Surrogate-model predictions for known or invented materials (not calculations).

ML-DFT (r2SCAN) run on Ag6In3LaAs [P-6, #174] finished: absorption cross section per particle volume (C_abs/V) for a small sphere immersed in water, 700 to 1350 nm = 4.38 μm²/μm³
ML-DFT (r2SCAN) run on Co4MoTi [F-43m, #216] finished: absorption cross section per particle volume (C_abs/V) for a small sphere immersed in water, 700 to 1350 nm = 3.38 μm²/μm³